Estimates for ideal, clean interfaces

I4/mcm AgAuF4(100) on R-3m NaN3(01-12) by ML-predicted r2SCAN+rVV10 => interface separation energy 0.57 J/m²
I4/mcm Zr2Si(101) on P63/mmc MoSe2(0001) by ML-predicted r2SCAN+rVV10 (remark: this method failed a lab check: work of separation) => interface separation energy 0.97 J/m²